Within ML-r2SCAN meta-GGA, Zr$_{4}$VCo$_{5}$ intermetallic (P4/mmm) is found to have a permittivity at 633 nm (ε1) of 9.8.
Within ML-r2SCAN meta-GGA, EuNiZn (P-62m) is found to have a permittivity at 633 nm (ε1) of -5.5.
LaY$_{3}$Ga$_{8}$Ag$_{4}$ intermetallic (Cmmm) was studied in ML-r2SCAN meta-GGA, where its permittivity at 633 nm (ε1) equals -3.8.
SrNi4Ga6 (P-6m2) was studied in ML-r2SCAN meta-GGA, where its permittivity at 633 nm (ε1) equals -10.2.
Within ML-r2SCAN meta-GGA, ZrPt$_{3}$Al$_{2}$ intermetallic (P4/mmm) is found to have a permittivity at 633 nm (ε1) of -4.6.
Within ML-r2SCAN meta-GGA, the hafnium nickel rhodium nitride HfNi$_{2}$RhN (P4/mmm) is found to have a permittivity at 633 nm (ε1) of 7.2.
Mo2ZnC (P63/mmc) was studied in ML-r2SCAN meta-GGA, where its permittivity at 633 nm (ε1) equals 1.8.
Within ML-r2SCAN meta-GGA, the calcium lanthanum silicide CaLa$_{2}$Si$_{9}$ (P4/mmm) is found to have a permittivity at 633 nm (ε1) of -10.6.
In$_{3}$Bi intermetallic (I4/mmm) was studied in ML-r2SCAN+rVV10, where its permittivity at 633 nm (ε1) equals -31.3.
the molybdenum indium sulfide MoIn$_{2}$S (C2/m) was studied in ML-r2SCAN+rVV10, where its permittivity at 633 nm (ε1) equals 8.3.
Within ML-r2SCAN meta-GGA, Ir$_{2}$Cu$_{8}$Zn intermetallic (C2/m) is found to have a permittivity at 633 nm (ε1) of -8.9.
the lanthanum tin lead oxide La$_{15}$Sn$_{3}$Pb$_{2}$O$_{5}$ (Pmm2) was studied in ML-r2SCAN meta-GGA, where its permittivity at 633 nm (ε1) equals 0.9.
Within ML-r2SCAN meta-GGA, Sr$_{2}$Ag$_{4}$Co$_{3}$In intermetallic (P$\bar{4}$m2) is found to have a permittivity at 633 nm (ε1) of -8.8.
Within ML-r2SCAN meta-GGA, the platinum aluminum phosphide Pt$_{9}$Al$_{2}$P (P4/mmm) is found to have a permittivity at 633 nm (ε1) of 13.9.
BaAgRu$_{2}$In intermetallic (I$\bar{4}$m2) was studied in ML-r2SCAN meta-GGA, where its permittivity at 633 nm (ε1) equals 0.7.
Within ML-r2SCAN+rVV10, the magnesium gold antimonide MgAuSb (P6$_{3}$/mmc) is found to have a permittivity at 633 nm (ε1) of 8.9.